{"formula": "Ge4Se3S", "sg": "Pm", "xc": "ML-r2SCAN+rVV10 shifted to the HSE06 gap", "E_onset (direct absorption, α = 10/μm) [eV]": 2.0}
{"formula": "Y2AsH2F", "sg": "P-3m1", "xc": "ML-r2SCAN shifted to the HSE06 gap", "E_onset (direct absorption, α = 10/μm) [eV]": 2.4}
{"formula": "KSbSi3O9", "sg": "P-6c2", "xc": "ML-r2SCAN shifted to the HSE06 gap", "E_onset (direct absorption, α = 10/μm) [eV]": 7.2}
{"formula": "copper gold gallium selenide CuAuGa2Se4", "sg": "C2/c", "xc": "ML-r2SCAN+rVV10 shifted to the HSE06 gap", "E_onset (direct absorption, α = 10/μm) [eV]": 2.4}
{"formula": "Ni12Li4AsP7O32", "sg": "P2_1", "xc": "ML-r2SCAN+U+rVV10 shifted to the HSE06 gap", "E_onset (direct absorption, α = 10/μm) [eV]": 5.0}
{"formula": "cesium uranium vanadium chloride CsUVCl6", "sg": "P312", "xc": "ML-r2SCAN+U+rVV10 shifted to the HSE06 gap", "E_onset (direct absorption, α = 10/μm) [eV]": 3.9}
{"formula": "MgAg2GeS4", "sg": "I-42m", "xc": "ML-r2SCAN shifted to the HSE06 gap", "E_onset (direct absorption, α = 10/μm) [eV]": 3.2}
{"formula": "lithium gold fluoride Li2AuF5", "sg": "Cmcm", "xc": "ML-r2SCAN shifted to the HSE06 gap", "E_onset (direct absorption, α = 10/μm) [eV]": 5.8}
{"formula": "SrHI2", "sg": "C2/m", "xc": "ML-r2SCAN+rVV10 shifted to the HSE06 gap", "E_onset (direct absorption, α = 10/μm) [eV]": 5.6}
{"formula": "rubidium protactinium manganese telluride Rb2PaMnTe4", "sg": "P2/m", "xc": "ML-r2SCAN+rVV10 shifted to the HSE06 gap", "E_onset (direct absorption, α = 10/μm) [eV]": 2.3}
{"formula": "gold scandium telluride AuScTe2", "sg": "C2/c", "xc": "ML-r2SCAN shifted to the HSE06 gap", "E_onset (direct absorption, α = 10/μm) [eV]": 1.7}
{"formula": "K2TiO2S", "sg": "C2/c", "xc": "ML-r2SCAN shifted to the HSE06 gap", "E_onset (direct absorption, α = 10/μm) [eV]": 4.3}
{"formula": "HgZn3Se4", "sg": "P-43m", "xc": "ML-r2SCAN shifted to the HSE06 gap", "E_onset (direct absorption, α = 10/μm) [eV]": 3.0}
{"formula": "SbSeO3", "sg": "P1", "xc": "ML-r2SCAN shifted to the HSE06 gap", "E_onset (direct absorption, α = 10/μm) [eV]": 4.3}
{"formula": "AuBiSeO", "sg": "R3m", "xc": "ML-r2SCAN shifted to the HSE06 gap + SOC", "E_onset (direct absorption, α = 10/μm) [eV]": 2.0}
{"formula": "C5H8BrN5O6", "sg": "P-1", "xc": "ML-r2SCAN+rVV10 shifted to the HSE06 gap", "E_onset (direct absorption, α = 10/μm) [eV]": 3.7}